Rough figures, taken from calculations and perturbed at random.

Q: What is the approximate HSE06 hybrid DFT migration barrier along [0 1 0] for Ag migration by the interstitial mechanism in YF3 (Pnma, orthorhombic, charge +1)? A: 0.96 eV.
Method: approximate r2SCAN meta-GGA; property: conduction band lineup (AlN measured from GaN); structure: the interface between AlN and the GaN(0001) substrate; value: 1.6 eV.
Within approximate r2SCAN meta-GGA, the grain boundary segregation free energy for Au dissolved in W at 450 K comes to about -1.87 eV.
For vanadium interstitial migration in anatase TiO2 (I41/amd, q=+5), we find the approximate HSE06 hybrid DFT three-dimensional migration energy to be about 1.77 eV.
[approximate HSE06 + spin-orbit coupling] The conduction band lineup (GaAs0.75P0.25 measured from Al0.25Ga0.75As0.75P0.25) for the Al0.25Ga0.75As0.75P0.25/GaP0.25As0.75 interface, strained to Al0.9375Ga0.0625As (001) is -0.2 eV.
Turning to a P dopant on a C site complexed with a B dopant on a C site (P_C–B_C) in 4H-SiC (P63mc), the approximate r2SCAN meta-GGA relative energy of the most stable configuration found at 4.36 Å separation (q = 0, closest pair set to zero) amounts to 0.06 eV.
Approximate HSE06 hybrid DFT puts the Eb (isolated defects minus complex) for Fermi level at the valence band maximum for Cd on In's site next to interstitial H in zinc-blende InP (F-43m) at 0.7 eV.
Property: segregation energy from bulk Si; system: the GaP/Si(001) heterojunction with B replacing an interfacial Si atom (1.69 × 10¹⁴ atoms per square centimeter); approximate HSE06 hybrid DFT value: about -0.22 eV.
For the Eb (isolated defects minus complex) for neutral defects for an In dopant on a Sn site complexed with a F dopant on an O site (In_Sn–F_O) in tetragonal SnO, the approximate HSE06 hybrid DFT value is 0.95 eV.
Checked the approximate r²SCAN (VASP, relaxed) energy of segregation from the bulk for a substitutional boron impurity at the amorphous-Ti0.50Si0.50-on-Si contact (sample 14, atomic plane 1, Si site 3, first shell of 4 Ti and 2 Si) and got about 0.5 eV.
The approximate HSE06 hybrid DFT value of the (0/-) thermodynamic transition level above the valence band edge for a Si dopant on an Al site complexed with a C dopant on an Al site (Si_Al–C_Al) in α-Al2O3 is 5.90 eV.
